Within ML-r2SCAN+rVV10, orthorhombic ordered SnTe<sub>0.25</sub>Se<sub>0.75</sub> (space group Cmc2<sub>1</sub>) is found to have an electron effective mass m* of 0.29 m_e. Within an ML model of a dielectric-dependent hybrid + SOC, the LaScO<sub>3</sub>/SrHf<sub>0.5</sub>Sn<sub>0.5</sub>O<sub>3</sub> heterojunction on a (001) PrScO<sub>3</sub> substrate (remark: this method failed a lab check) is found to have an electron barrier from LaScO<sub>3</sub> into SrHf<sub>0.5</sub>Sn<sub>0.5</sub>O<sub>3</sub> of 0.00 eV. amorphous Si0.7La0.3O1.85 on Ge was studied in ML-r2SCAN with hybrid band edges (remark: a learned potential made the glass; this method failed a lab check), where its electron barrier from Ge into Si<sub>0.7</sub>La<sub>0.3</sub>O<sub>1.85</sub> equals 3.84 eV. trigonal In<sub>2</sub>Mn<sub>6</sub>O (space group P-3m1) was studied in ML-DFT-r2SCAN, where its heat of formation equals -0.39 eV per atom.